Estimates for ideal, clean interfaces

## film of DyH2(111) [Fm-3m] on Ta3Al2C(110) [P4_132]
ML-predicted r²SCAN+rVV10 results
work of separation: 2.29 J/m²

## film of BiVO4(010) [Pbcn] on La2O3(01-11) [P-3m1]
ML-predicted r²SCAN+rVV10 results
work of separation: 1.08 J/m²

## Fm-3m Pt(111) on I41/a AgTcO4(112)
ML-predicted r²SCAN+rVV10 results
remark: this method failed a lab check: work of separation
work of separation: 1.03 J/m²

## film of YbIn(111) [Pm-3m] on La2Si2O7(001) [P2_1/c]
ML-predicted r²SCAN+rVV10 results
remark: this method failed a lab check: work of separation
work of separation: 1.77 J/m²

## Pnma Sr2Sn(100) on R-3c GaBO3(10-14)
ML-predicted r²SCAN+rVV10 results
work of separation: 1.04 J/m²

## film of IrO2(110) [P4_2/mnm] on Sb2Te(0001) [P-3m1]
ML-predicted r²SCAN+rVV10 results
work of separation: 1.29 J/m²

## film of Ga(100) [Cmce] on SiO2(100) [P4_32_12]
ML-predicted r²SCAN+rVV10 results
remark: this method failed a lab check: work of separation
work of separation: 2.01 J/m²

## R-3m Ge4As2Te7(0001) on P21/m HfSe3(10-1)
ML-predicted r²SCAN+rVV10 results
work of separation: 0.28 J/m²

## film of Ru2Si(100) [Pnma] on WN(10-10) [P-6m2]
ML-predicted r²SCAN+rVV10 results
work of separation: 2.81 J/m²

## film of As2Te3(100) [C2/m] on Sr2TiO4(001) [I4/mmm]
ML-predicted r²SCAN+rVV10 results
work of separation: 0.23 J/m²

## Pm-3m ThRh3(100) on P-6m2 NbN(10-12)
ML-predicted r²SCAN+rVV10 results
work of separation: 5.35 J/m²

## film of TiIr3(110) [Pm-3m] on Nb2C(011) [Pnma]
ML-predicted r²SCAN+rVV10 results
work of separation: 4.18 J/m²

## interface between Bi(0001) and Mo5Si3(101)
ML-predicted r²SCAN+rVV10 results
remark: this method has passed no lab check, and failed one on pairs that react
work of separation: 1.75 J/m²

## film of ZrGe(001) [Pnma] on WTe2(001) [Pmn2_1]
ML-predicted r²SCAN+rVV10 results
work of separation: 0.75 J/m²

## P63/mmc Ti2AlN(0001) on Pm-3m ScRh3(111)
ML-predicted r²SCAN+rVV10 results
work of separation: 5.08 J/m²

## Pm-3m YPt3(100) on I4/mmm Ba2ZnN2(110)
ML-predicted r²SCAN+rVV10 results
remark: this method failed a lab check: work of separation
work of separation: 1.84 J/m²

## Fm-3m TbAs(100) on I4/mmm TiH2(112)
ML-predicted r²SCAN+rVV10 results
work of separation: 1.41 J/m²

## film of RbAlF4(001) [P4/mbm] on MoTe2(0001) [P6_3/mmc]
ML-predicted r²SCAN+rVV10 results
work of separation: 0.15 J/m²

## film of NbPd3(112) [I4/mmm] on MoSe2(0001) [P6_3/mmc]
ML-predicted r²SCAN+rVV10 results
remark: this method failed a lab check: work of separation
work of separation: 1.24 J/m²

## Pnma Pt3Ge2(100) on P21/c La2SiO5(100)
ML-predicted r²SCAN+rVV10 results
remark: this method failed a lab check: work of separation
work of separation: 1.23 J/m²

## film of TiIr3(100) [Pm-3m] on Hf2Te(100) [C2/m]
ML-predicted r²SCAN+rVV10 results
work of separation: 3.76 J/m²

## Pnnm Pd2B(101) on P6/mmm BaAg5(0001)
ML-predicted r²SCAN+rVV10 results
work of separation: 2.41 J/m²

## film of BaB2Se6(001) [Cmce] on TlInSe2(110) [I4/mcm]
ML-predicted r²SCAN+rVV10 results
work of separation: 0.3 J/m²

## film of TmMg(110) [Pm-3m] on Pd3Sn(100) [Pm-3m]
ML-predicted r²SCAN+rVV10 results
work of separation: 4.05 J/m²